Machine-learning estimates, not calculations

| Formula | Symmetry | System | Method | Remark | Result |
|---|---|---|---|---|---|
| HfSiO4 | I41/amd | single P atom replacing O as a nearest neighbour of substitutional Mg on the Hf site | ML-predicted HSE06 | shallow levels aren't counted | thermodynamic charge transition level (-2/-3) from the valence band 4.05 eV |
| monoclinic ZrO2 | - | nearest-neighbor pair of S substituting for O and a Ba_Zr substitution | ML-estimated HSE06 | shallow levels aren't counted | thermodynamic 0/-2 level above the valence band 2.55 eV |
| 4H-SiC | - | Be on C's site next to Ga on Si's site | ML-estimated HSE06 | shallow levels aren't counted | -1/-2 level relative to the VBM 1.77 eV |
| wurtzite ZnO | P63mc | first-neighbour pair formed by the F-on-O substitution and an extra Zn atom between lattice sites | estimated HSE06 | shallow levels aren't counted | transition level above valence band (+3/+1) 2.13 eV |
| cubic diamond (C) | - | extra, interstitial carbon atom paired with a copper interstitial | estimated HSE06 | shallow levels aren't counted | E(0/-1) − E_VBM 3.49 eV |
| wurtzite AlN | - | interstitial Mn adjacent to Ag on the Al sublattice | ML-HSE06 | shallow levels aren't counted | ε(+1/0) − E_V 1.76 eV |
| fluorite CaF2 | - | single In atom replacing Ca with substitutional Cl on the F site as its nearest neighbour | ML-predicted HSE06 | shallow levels aren't counted | transition level above valence band (+2/+1) 1.09 eV |
| cubic Y2O3 | Ia-3 | As_O-P_Y complex | estimated HSE06 | shallow levels aren't counted | +3/+2 thermodynamic level (from VBM) 2.02 eV |